Estimates, from a fitted model

# ML-estimated Young's modulus [GPa]; ML-estimated enthalpy of formation ΔH_f [eV/atom]; ML-estimated Debye temperature [kelvin]
Tm-Fe-Pb compound Tm<sub>12</sub>Fe<sub>2.27</sub>Pb<sub>2.73</sub> is 83, -0.38, 200
Ba<sub>5</sub>Au<sub>2</sub>O<sub>8</sub> (barium gold oxide) is 97, -2.17, 260
Al2H9Sb2Si7 is 40.5, 0.01, 310
CsEuV4O12 (P21/c) is 68, -2.67, 320
SmY<sub>3</sub>Al<sub>4</sub>O<sub>12</sub> (R32, #155) is 288, -3.74, 660
Nd<sub>3.2</sub>La<sub>0.8</sub>Mn<sub>1.55</sub>Ag<sub>1.25</sub>Ge<sub>4</sub> is 110, -0.74, 270
Si<sub>0.13</sub>Ge<sub>0.87</sub> is 123, -0.03, 380
Lu-Fe-Pb compound Lu<sub>12</sub>Fe<sub>2.2</sub>Pb<sub>2.8</sub> is 86, -0.37, 190
V<sub>8</sub>Zr<sub>2</sub>C<sub>9</sub>N is 404, -0.67, 780
Sm2Ge2Ni is 128, -0.86, 310
Ni<sub>2</sub>NdTaO<sub>6</sub> (nickel neodymium tantalum oxide) is 209, -2.56, 460
Rb-Zn-Sn compound RbZn<sub>2</sub>Sn<sub>2</sub> is 44.9, -0.22, 210
HfZrTaNbVC5 is 455, -0.83, 600
Ti13Rh126 is 355, -0.24, 450
CdBMo is 231, -0.18, 410
BaIn<sub>4</sub>Se<sub>7</sub> (barium indium selenide) is 42.7, -0.95, 190